Estimates for ideal, clean interfaces

Task: estimate the surrogate r2SCAN+rVV10 result for Ca(001) deposited on ZrC(110) (remark: this method has passed no lab check, and failed one on pairs that react).
Answer: interfacial cleavage energy 2.73 J m-2